I solute in Al at 400 K / ML-r2SCAN / free energy change per solute atom on segregation from the bulk to grain boundaries: -1.81 eV
P solute in Al at 650 K / ML-r2SCAN / free energy change per solute atom on segregation from the bulk to grain boundaries: -0.58 eV
Cd solute in Al at 650 K / ML-r2SCAN / free energy change per solute atom on segregation from the bulk to grain boundaries: -0.37 eV
Pt solute in Rh at 600 K / ML-r2SCAN / free energy change per solute atom on segregation from the bulk to grain boundaries: -0.22 eV
Re solute in Pd at 600 K / ML-r2SCAN / free energy change per solute atom on segregation from the bulk to grain boundaries: -0.17 eV
Mn solute in Rh at 500 K / ML-r2SCAN / free energy change per solute atom on segregation from the bulk to grain boundaries: -0.14 eV
Ti solute in Ta at 500 K / ML-r2SCAN / free energy change per solute atom on segregation from the bulk to grain boundaries: -0.41 eV
Ti solute in Pt at 900 K / ML-r2SCAN / free energy change per solute atom on segregation from the bulk to grain boundaries: 0.04 eV
Cl solute in Co at 800 K / ML-r2SCAN / free energy change per solute atom on segregation from the bulk to grain boundaries: -1.22 eV
I solute in Ru at 650 K / ML-r2SCAN / free energy change per solute atom on segregation from the bulk to grain boundaries: -1.43 eV
Mn solute in Ni at 500 K / ML-r2SCAN / free energy change per solute atom on segregation from the bulk to grain boundaries: -0.22 eV
Y in Al at 550 K / ML-r2SCAN / free energy change per solute atom on segregation from the bulk to grain boundaries: -0.93 eV